| Crystal | Space group | Case | Method | Remark | Result |
|---|---|---|---|---|---|
| a-Zr36Si15H49 (at.%, density 1.698 g/cm³) | - | - | ML-r2SCAN+rVV10 | a learned potential made the glass | per-atom formation energy -0.6 eV atom⁻¹ |
| LaCd2AlI(110) surface | Imm2 | - | ML-r2SCAN+rVV10 | - | vacuum work function 3.6 eV |
| Fr2Ti4O9 | C2/m | interstitial hydrogen (H(i)) | ML-DD-RSH-CAM | further charges may be stable | trap level Et − Ev (0/1-) 5.4 eV |
| BaTa2GeO8 | P-3 | - | ML-DFT-r2SCAN | - | high-frequency relative permittivity 3.5 |